Estimated by a model fitted to DFT

Q: What does ML-r2SCAN+rVV10 give for LaPt₂(100) [Fd3̄m] covered by LaGa₂(101̄1) [P6/mmm]?
A: The interfacial work of separation is 2.41 J/m².

Task: estimate the ML-r2SCAN+rVV10 result for TiN(100) [Fm3̄m] covered by TiRu(111) [Pm3̄m].
Answer: interfacial work of separation 2.64 J/m²

Task: estimate the ML-r2SCAN+rVV10 result for I4/mcm Ta2Ni(110) on I4/mcm Ta5Si3(110).
Answer: interfacial work of separation 5.08 J/m²

Q: What does ML-r2SCAN+rVV10 give for Fm-3m LaS(100) on Fm-3m Al(100)?
A: The interfacial work of separation is 1.28 J/m².

Q: What does ML-r2SCAN+rVV10 give for HfC(100) [Fm3̄m] covered by Ti₃AlN(110) [Pm3̄m]?
A: The interfacial work of separation is 3.48 J/m².

Q: What does ML-r2SCAN+rVV10 give for a Ta(110)/Hf-terminated orthorhombic perovskite-structured SrHfO₃(010) stack (remark: this method failed a lab check: a work of adhesion's change between two substrates)?
A: The interfacial work of separation is 2.02 J/m².

Task: estimate the ML-r2SCAN+rVV10 result for Fm-3m Rh(111) on I4/mmm TiH2(101).
Answer: interfacial work of separation 3.74 J/m²

Task: estimate the ML-r2SCAN+rVV10 result for ZnTe(110) [F4̄3m] covered by Mo₃Ge(110) [Pm3̄n] (remark: this method failed a lab check: work of separation).
Answer: interfacial work of separation 2.36 J/m²

Task: estimate the ML-r2SCAN+rVV10 result for Pt(111) on Al-ended LiAlO2(101) (γ-LiAlO2 structure) (remark: this method failed a lab check: a work of adhesion's change between two substrates).
Answer: interfacial work of separation 1.45 J/m²

Q: What does ML-r2SCAN+rVV10 give for I-4 Zr3Te(100) on Pm-3m ScAl3(100)?
A: The interfacial work of separation is 2.74 J/m².

Q: What does ML-r2SCAN+rVV10 give for F-43m VFeSb(100) on Pbca PdS2(001)?
A: The interfacial work of separation is 1.5 J/m².

Q: What does ML-r2SCAN+rVV10 give for MgO₂H₂(0001) [P3̄m1] covered by MgPdF₆(011̄2) [R3̄]?
A: The interfacial work of separation is 0.64 J/m².

Task: estimate the ML-r2SCAN+rVV10 result for Ga₂O₃(100) [C2/m] covered by TiTc(110) [Pm3̄m] (remark: this method failed a lab check: work of separation).
Answer: interfacial work of separation 1.51 J/m²

Task: estimate the ML-r2SCAN+rVV10 result for P63/mmc Mg(0001) on Pm-3m YPd3(110).
Answer: interfacial work of separation 2.95 J/m²

Task: estimate the ML-r2SCAN+rVV10 result for InTaO₄(110) [P2/c] covered by NbAs(103) [I4₁md] (remark: this method failed a lab check: work of separation).
Answer: interfacial work of separation 1.27 J/m²

Q: What does ML-r2SCAN+rVV10 give for Fm-3m HfB12(100) on Fm-3m SrO(100) (remark: this method failed a lab check: work of separation)?
A: The interfacial work of separation is 2.2 J/m².